Surrogate-model predictions

At the ML-predicted HSE06 level, the (Sn_Zr + Ba_Zr) complex in m-zirconium oxide shows a pair binding energy (positive if bound) for Ba_Zr′′ + Sn_Zr′′ → (Ba_Zr–Sn_Zr)′′′′ of -0.43 eV.